| formula | symmetry | case | functional | remark | result |
|---|---|---|---|---|---|
| NbBaMnK<sub>5</sub>O<sub>5</sub>F<sub>6</sub> | P4 | - | ML-PBEsol+U | - | static dielectric constant κ 21.9 |
| Co<sub>3</sub>Sb<sub>3</sub>Te<sub>4</sub>As<sub>4</sub> | F-43m | Co antisite on the Sb site, under the most favorable growth conditions for the defect | ML-r2SCAN+rVV10 with HSE06 band edges | further charges may be stable | formation energy ΔE<sub>f</sub> with the Fermi level at the center of the bandgap 1.66 eV |
| ScRh<sub>3</sub>O<sub>6</sub> | Pnma | - | ML-DFT (r2SCAN) | - | predicted band gap E<sub>g</sub> 1.11 eV |
| single-layer WSe<sub>2</sub>/RuO<sub>2</sub>(110) | - | - | ML-r2SCAN+rVV10 with HSE06 band edges | this method failed a lab check | Schottky barrier height for electrons 1.63 eV |
| CuY<sub>3</sub>GeTe<sub>7</sub> | P6<sub>3</sub> | Y antisite on the Ge site, under the most favorable growth conditions for the defect | ML-r2SCAN with HSE06 band edges | further charges may be stable | formation energy ΔE<sub>f</sub> with the Fermi level at the center of the bandgap 1.87 eV |
| Y<sub>2</sub>MgS<sub>4</sub> | P2<sub>1</sub>/c | - | ML-DFT (r2SCAN) | without LO-TO splitting | highest-frequency Γ mode without LO–TO splitting 383 cm-1 |
| amorphous silicon-nitrogen-hydrogen (45 at.% Si, 28 at.% N and 27 at.% H, 2.366 g/cm3) | - | - | ML-r2SCAN+rVV10 | a learned potential made the glass | Young's modulus (Y) 120 GPa |
| Ti<sub>5</sub>Si<sub>2</sub> | Pmmn | - | ML-DFT (r2SCAN) | - | intrinsic resistivity at 300 K 137 uOhm cm |
| amorphous As52Ga12Se28Te8 | - | - | ML-r2SCAN+D3 | a learned potential made the glass | E<sub>form</sub> -0.08 eV/atom |
| interface of Al<sub>0.625</sub>Ga<sub>0.375</sub>N with In<sub>0.1875</sub>Al<sub>0.4375</sub>Ga<sub>0.375</sub>N on Al<sub>0.1875</sub>Ga<sub>0.8125</sub>N(0001) | - | - | ML-HSE06+SOC | this method failed a lab check | valence band step from In<sub>0.1875</sub>Al<sub>0.4375</sub>Ga<sub>0.375</sub>N to Al<sub>0.625</sub>Ga<sub>0.375</sub>N -0.34 eV |
| Fm-3m TbAs(100) on R-3m Ba3Nb2O8(01-15) | - | - | ML-r2SCAN+rVV10 | this method failed a lab check | ideal work of separation (W<sub>sep</sub>) 1.00 J m⁻² |
| MgInB<sub>2</sub>Mo | P1 | - | ML-DFT (r2SCAN) | - | predicted band gap E<sub>g</sub> 0.00 eV |
| ZrVAl6 | P4/mmm | (100) surface | ML-r2SCAN+rVV10 | - | electron work function 4.28 eV |
| a-Al<sub>0.53</sub>Si<sub>0.27</sub>Sc<sub>0.2</sub>O<sub>1.64</sub> | - | - | ML-DFT (r2SCAN) | a learned potential made the glass | E<sub>form</sub> -3.18 eV/atom |
| (011)-oriented GaCaAs surface | Cmcm | - | ML-DFT (r2SCAN) | - | surface energy σ 0.69 J m⁻² |
| MgRbP<sub>3</sub>O<sub>9</sub> | P-6c2 | - | ML-DFT (r2SCAN) | - | elastic shear modulus 38.8 GPa |
| amorphous Si74Ta14La12 oxide | - | - | an ML model of a learned potential | - | mass density 3.37 g cm⁻³ |
| SnMgCu<sub>2</sub>S<sub>4</sub> | I-42m | missing Mg atom | ML-r2SCAN with HSE06 band edges | further charges may be stable | charge-state transition level (0/−) referenced to the VBM 0.17 eV |
| a-Te<sub>0.68</sub>Ti<sub>0.19</sub>Bi<sub>0.1</sub>Si<sub>0.03</sub>O<sub>1.95</sub> | - | - | ML-r2SCAN+rVV10 | a learned potential made the glass | mass density 5.53 g cm⁻³ |
| a-Al<sub>0.84</sub>La<sub>0.16</sub>O<sub>x</sub> | - | - | ML-DFT (r2SCAN) | a learned potential made the glass | DC dielectric constant 11.3 |
| La<sub>4</sub>Ti<sub>15</sub>B<sub>8</sub>Ir<sub>6</sub>Pt<sub>2</sub> | I4/mcm | - | ML-DFT (r2SCAN) | - | predicted band gap E<sub>g</sub> 0.00 eV |
| (001)-oriented NH<sub>4</sub>Ta<sub>6</sub>S<sub>12</sub>·3NH<sub>3</sub> surface | P1 | - | ML-r2SCAN+rVV10 | - | surface energy σ 0.21 J m⁻² |
| Zn0.375Cd0.625Se/Al0.9375Ga0.0625As0.0625Sb0.9375 on InP(001) | - | - | ML-HSE06+SOC | this method failed a lab check | valence band step from Al<sub>0.9375</sub>Ga<sub>0.0625</sub>As<sub>0.0625</sub>Sb<sub>0.9375</sub> to Zn<sub>0.375</sub>Cd<sub>0.625</sub>Se -1.37 eV |
| single-layer SnSe/HfTe<sub>2</sub> | - | - | ML-r2SCAN+rVV10 | - | unrelaxed work of separation W<sub>sep</sub> 0.33 J m⁻² |
| a-Te<sub>0.38</sub>Ge<sub>0.29</sub>S<sub>0.26</sub>Sb<sub>0.07</sub> | - | - | ML-hybrid DFT (HSE06) | a learned potential made the glass | predicted E<sub>g</sub> (without band tails) 1.61 eV |
| Cd<sub>2</sub>Ni | P4/mmm | - | ML-r2SCAN+rVV10 | - | elastic shear modulus 36.7 GPa |
| InCuO<sub>2</sub> | P6<sub>3</sub>/mmc | N substituting for O | ML-r2SCAN with HSE06 band edges | further charges may be stable | charge-state transition level (0/−) referenced to the VBM 0.66 eV |
| Fe(110) deposited on Ta<sub>2</sub>Si(101) | - | - | ML-r2SCAN+rVV10 | this method failed a lab check | separation work 4.51 J m⁻² |
| ScTaRh6 | Fm-3m | neutral Sc vacancy, Sc-rich | ML-DFT (r2SCAN) | - | formation energy 5.11 eV |
| Ga<sub>5</sub>Zn<sub>6</sub>Mg<sub>4</sub>Sb<sub>5</sub>N<sub>20</sub> | I4/mmm | - | ML-r2SCAN+rVV10 | - | hole effective mass 1.22 m₀ |
| NbNiO<sub>4</sub> | P2/c | - | ML-r2SCAN+U | - | formation energy -2.09 eV/atom |
| Mg<sub>3</sub>Ni<sub>2</sub>Sb<sub>2</sub>AsRh | P4/nmm | - | ML-DFT (r2SCAN) | - | bulk modulus 97 GPa |